| crystal | symmetry | system | functional | remark | result |
|---|---|---|---|---|---|
| BaCaCdN<sub>2</sub> | Pmc2<sub>1</sub> | - | ML-HSE06+D3 | - | estimated band gap 1.40 eV |
| crystalline Au<sub>3</sub>Mo–HfO<sub>2</sub> interface | - | - | ML-r²SCAN | a learned potential made the glass; this method failed a lab check | effective work function 4.70 eV |
| KTaO<sub>3</sub>/SrHf<sub>0.5</sub>Ge<sub>0.5</sub>O<sub>3</sub> heterojunction, (001) orientation, at the in-plane lattice constant of PbTiO<sub>3</sub> | - | - | an ML model of a dielectric-dependent hybrid + spin-orbit coupling | this method failed a lab check | electron barrier from the first layer into the second 3.04 eV |
| S<sub>48</sub>Sn<sub>31</sub>Te<sub>21</sub> glass | - | - | ML-r²SCAN+rVV10 | a learned potential made the glass | density 4.63 g/cm³ |
| Sc<sub>15</sub>Mo<sub>5</sub>O<sub>19</sub> | P4/m | neutral v<sub>O</sub> center, O-rich | ML-r²SCAN | - | formation energy 5.86 eV |
| HfFe<sub>4</sub>P<sub>2</sub>(101) surface | P4<sub>2</sub>/mnm | - | ML-RPBE | - | adsorption energy of N by RPBE -1.08 eV |
| 37.9Al<sub>2</sub>O<sub>3</sub>–62.1SrO glass (mol%) | - | - | ML-r²SCAN+rVV10 | a learned potential made the glass | formation energy -3.25 eV/atom |
| Ag(110) contact to 1L GaS | - | - | ML-r²SCAN+rVV10 | - | unrelaxed work of separation 0.50 J/m² |
| Rb5InSe4 | P21/c | - | ML-r²SCAN+rVV10 | - | mean lattice thermal conductivity with one isotope of each element at 300 K by the Boltzmann equation in r2SCAN 0.323 W/(m K) |
| AlVGeC | P6<sub>3</sub>/mmc | - | ML-r²SCAN | - | plasma frequency 4.36 eV |
| Sr<sub>2</sub>Ge | Pnma | Sr<sub>i</sub> center | ML-r²SCAN with HSE06 band edges | further charges may be stable | transition level above valence band (+1/0) 0.77 eV |
| Y<sub>2</sub>CuHf | P4/mmm | - | ML-r²SCAN+rVV10 | - | bulk modulus 70 GPa |